Within ML-r2SCAN+rVV10 with HSE06 band edges, Al replacing Mg in MgHg2S3 (Imm2) (growth conditions most conducive to defect formation) (remark: further charges may be stable) is found to have a formation energy (EF = Eg/2) of -0.55 eV.
C3H10ClN3S (R-3c) was studied in ML-r2SCAN+rVV10, where its heat of formation equals -0.28 eV atom⁻¹.